Estimates, from a fitted model

# ML-estimated elastic constant C44 [GPa]
Mn0.9Au0.1, 99
Cd9InNaS3Se8, 13.7
Sr3BrF9, 23.9
Cs9Fe4Ni3F27, 14.1
Cs7LiAg3Sb3Cl20, 8.9
La0.22Y0.78, 21.8
Li1.8Cs0.2BeF4, 18.2
Mo3Sn5.1P1.9, 71
NbAlMo, 93
Ba1.764H2.529Br0.3F0.7, 20.4
NiSn3, 31.7
Ni4Cu, 116
Ag0.98Cu0.02, 47.9
K2SBr6 (Fm-3m, #225), 9.6
VGaO4, 50
Zn3Co6MoO14, 84
TmPSe4, 15.8
BaRh2O4, 35.3
Nb0.8568V0.0952Sb2, 67
Hf0.26Zr0.74Zn2, 63
TmTa2B2C, 120
Bi7O3 (Im-3m, #229), 15.8
MoZrBe, 59
Pt0.85Ag0.15Au3, 44.0